Surrogate-model predictions

[estimated HSE] HfZrO4 [Pc], Zr_Hf–In_Hf center, compositionally ordered alloy: binding energy for (In_Hf-Zr_Hf)× from In_Hf× + Zr_Hf× (positive means attraction) = 0.03 eV
[ML-estimated HSE] CuAu-I ordered InGaAs2 [P-4m2], vacancy of Ga next to interstitial Fe, an ordered alloy: binding energy for Fermi energy at the valence band edge (positive means attraction) = 1.25 eV
[ML-HSE] monoclinic ZrO2 [P21/c], Cl_i–F_O center: binding energy for (F_O-Cl_i)′ from F_O× + Cl_i′ (positive means attraction) = 0.54 eV
[surrogate HSE] zinc-blende ZnS, In_Zn–Cu_Zn center: binding energy for (Cu_Zn-In_Zn)× from Cu_Zn′ + In_Zn• (positive means attraction) = 0.51 eV
[ML-HSE] h-BN [P63/mmc], Si_B–Ca_B center: binding energy for neutral defects (positive means attraction) = 3 eV
[ML-estimated HSE] Si-I, Te_Si–Pd_Si center: binding energy for (Pd_Si-Te_Si)•• from Pd_Si× + Te_Si•• (positive means attraction) = 0.85 eV
[surrogate HSE] MgO [Fm-3m], Ni_i–S_O center: binding energy for Fermi energy at the valence band edge (positive means attraction) = -0.83 eV
[ML-estimated HSE] 4H-SiC, Cr_i–Sb_Si center: binding energy for (Sb_Si-Cr_i)× from Sb_Si• + Cr_i′ (positive means attraction) = 0.69 eV
[ML-estimated HSE] α-quartz GeO2, H_i–C_O center: binding energy for (C_O-H_i)••• from C_O•• + H_i• (positive means attraction) = -0.87 eV
[estimated HSE] HfSiO4 [I41/amd], C on Hf's site next to Na on Hf's site: binding energy for (C_Hf-Na_Hf)′′′ from C_Hf× + Na_Hf′′′ (positive means attraction) = 0.83 eV
[ML-predicted HSE] diamond-cubic Ge [Fd-3m], Cu_i–V_Ge center: binding energy for neutral defects (positive means attraction) = 1.75 eV
[ML-estimated HSE] beta-Si3N4, N_i–Zn_Si center: binding energy for (Zn_Si-N_i)•• from Zn_Si× + N_i•• (positive means attraction) = 2.47 eV
[surrogate HSE] corundum (Al2O3), N_O–As_O center: binding energy for (As_O-N_O)•• from As_O•• + N_O× (positive means attraction) = 2.42 eV
[ML-predicted HSE] A-La2O3, Sn_La–Li_La center: binding energy for (Li_La-Sn_La)•• from Li_La• + Sn_La• (positive means attraction) = 0.45 eV
[ML-estimated HSE] zinc-blende ZnSe [F-43m], Ta_Zn–Mg_Zn center: binding energy for Fermi energy at mid-gap (positive means attraction) = 0.11 eV
[surrogate HSE] polar orthorhombic HfO2 [Pca21], La_Hf–Hf_O center: binding energy for Fermi energy at mid-gap (positive means attraction) = 1.4 eV